{"compound": "MgBeMnMoN₄", "space_group": "R3m, no. 160", "method": "ML-DFT-r2SCAN", "B0 [GPa]": 203}
{"compound": "La₇AcO₈Te₂S₂", "space_group": "Amm2, no. 38", "method": "ML-r2SCAN+rVV10", "B0 [GPa]": 81}
{"compound": "Sc₂HfN₂", "space_group": "R3̄m, no. 166", "method": "ML-DFT-PBEsol", "B0 [GPa]": 144}
{"compound": "Ta₆CrPt", "space_group": "Pm3̄, no. 200", "method": "ML-DFT-r2SCAN", "B0 [GPa]": 220}